In place of calculations or measurements, all entries below give a machine-learned model's estimate of what the named method would yield. Some random noise has been added.

Going by ML-predicted r2SCAN, the bulk-to-interface transfer energy (dopant energy at the best interface site minus that in the semiconductor) for Sr (fcc) on Ge(001) with an extra Fe atom between lattice sites at the interface (remark: an idealized interface) should be -1.9 eV.
The ML-predicted HSE06 number for the defect-pair binding energy of the N_Se substitutional defect and the H_i defect in adjacent positions in the ZnSe (F-43m) lattice (remark: all defects neutral) is 4.17 eV.
We consider an interface holding 11.7 atoms of S per square nanometre between Au(111) and zinc blende-type SiC(110) (remark: this method failed its lab check), for which the ML-predicted r2SCAN+rVV10 work of separation (relaxed separated slabs minus the joined interface, per unit area, with the impurity on its preferred side) is 0.5 J/m².
Using ML-predicted r2SCAN, we find that the bulk-to-interface transfer energy (dopant energy at the best interface site minus that in the semiconductor) for the As_Si substitutional defect placed at the HfGe-on-Si(001) interface (remark: an idealized interface) is -0.72 eV.
What does ML-predicted HSE06 give for the association energy (energy released on pairing, with all species neutral) of the Bi_Ge substitutional defect and N at an interstitial site in adjacent positions in the Ge (Fd-3m) lattice? 0.9 eV.
For Nb(110) in contact with TiO2-ended BaTiO3(001) (cubic perovskite structure) across an interface containing 13.7 atoms of F per square nanometre (remark: not checked against measurements), the work of separation (relaxed, with the impurity staying on whichever surface gives the lower energy) expected from ML-predicted r2SCAN is about 0.6 J/m2.
In the case of vanadium on the Mo sublattice with Au on the Mo sublattice as its nearest neighbour in bulk 2H-MoS2, the pair binding energy (neutral charge states, negative if unbound) from ML-predicted HSE06 is 0.7 eV.
The ML-predicted r2SCAN data give the segregation energy per dopant atom for TiB2 on Ge(001) with Al at an interstitial site at the interface (remark: an idealized interface) as -2.2 eV.
Within ML-predicted r2SCAN, the interfacial segregation energy (energy at the preferred interface site, taking the semiconductor interior as zero) for P occupying one Ge site at the boundary between Ge(111) and a film of Mo2B (remark: an idealized interface) comes to -1.45 eV.
